According to ML-r2SCAN with HSE06's shift, amorphous C36Hf28Zr27Si9 oxide (remark: a learned potential made the glass; this method failed a lab check) has an estimated optical gap E_opt from Tauc extrapolation of 5.3 eV.
At the ML-r2SCAN level, AgLaAs₂ (Fmm2, orthorhombic) shows a shear modulus of 40 GPa.
At the ML-r2SCAN with HSE06 band edges level, Sr_Ag in UAgN₂ (I-42d, tetragonal) (remark: further charges may be stable) shows a transition level ε(0/+) measured from the VBM of 1.4 eV.
According to ML-HSE06, Rb₂LiBBi₂ (Ibam, orthorhombic) has an estimated bandgap of 1.1 eV.